Surrogate-model predictions

ML-estimated HSE06 predicts that Si on Hf's site next to W on Hf's site in o-HfO2 (Pca21) has a binding energy (positive if they attract) (Si_Hf(0) + W_Hf(0) → Si_Hf–W_Hf(0)) of 0.14 eV. ML-estimated HSE06 gives Ta substituting for Zr in the first coordination shell of the As_O substitutional defect in HfZrO4 (Pc) (an ordered alloy) a binding energy at E_F = the host's own trapped hole's level of -0.62 eV. estimated HSE06 gives a nearest-neighbor pair of an extra, interstitial Cu atom and interstitial Cu in alpha-Al2O3 (R-3c) a binding energy with the Fermi level at the conduction band's bottom of 0.74 eV. ML-HSE06 predicts that strontium at a silicon site paired with a Zn_Si substitution in β-Si3N4 (P63/m) has a binding energy associated with Sr_Si(0) + Zn_Si(-2) → Sr_Si–Zn_Si(-2) of 0.79 eV. ML-predicted HSE06 gives Be at a Si site beside a B_C substitution in β-SiC a complex binding energy, B_C(0) + Be_Si(0) → B_C–Be_Si(0) of 1.7 eV. estimated HSE06 gives a nearest-neighbor pair of lithium substituting for silicon and gallium replacing a silicon atom in low quartz (SiO2) an association energy for Ga_Si(0) + Li_Si(+1) → Ga_Si–Li_Si(+1) of 1.89 eV. ML-predicted HSE06 gives substitutional P on the In site as a nearest neighbour of an interstitial C atom in zinc-blende InP (F-43m) (remark: shallow levels aren't counted) a (+2/+1) level measured from the valence band maximum of 0.47 eV. estimated HSE06 predicts that substitutional Ba on the Zn site adjacent to Sn at a site normally held by Ga in InGaZnO4 (P2/m) (an ordered alloy) (remark: shallow levels aren't counted) has a (+2/+1) level measured from the valence band maximum of 0.24 eV. estimated HSE06 predicts that a nearest-neighbor pair of a zirconium atom at an interstitial site and lanthanum at a zirconium site in monoclinic ZrO2 (P21/c) has a binding energy of the neutral pair of 4.4 eV. ML-predicted HSE06 predicts that the Sn_Ga-Ta_Ga complex in hexagonal GaN has an energy lowering upon pairing, Sn_Ga(+1) + Ta_Ga(0) → Sn_Ga–Ta_Ga(+1) of 0.15 eV. surrogate HSE06 predicts that S replacing a N atom next to Te replacing a N atom in wurtzite AlN (P63mc) has a binding energy with the Fermi level at the conduction band's bottom of 0.49 eV. ML-estimated HSE06 gives interstitial Co next to interstitial Na in germanium (remark: shallow levels aren't counted) a location of ε(+2/0) above the valence band edge of 0.65 eV. ML-predicted HSE06 gives an extra, interstitial Fe atom next to an extra, interstitial O atom in silicon (remark: shallow levels aren't counted) a transition level above valence band (+1/0) of 0.75 eV.